Machine-learning estimates, not calculations

| Compound | Symmetry | System | Method | Result |
|---|---|---|---|---|
| ZrN | Fm-3m | Ge_Zr + V_Zr complex, rock-salt | ML-predicted r2SCAN | long-range migration barrier 3.5 eV |
| ZrO2 | P21/c | interstitial iron diffusion, monoclinic, charge +2 | ML-estimated r2SCAN | migration enthalpy 3.22 eV |
| GeO2 | - | interstitially diffusing B in the +3 charge state, α-quartz | estimated r2SCAN | activation energy for migration 0.85 eV |
| Ag | - | Re substituting Ag and migrating via a Ag vacancy, fcc | ML-r2SCAN | rate-limiting migration barrier 1.02 eV |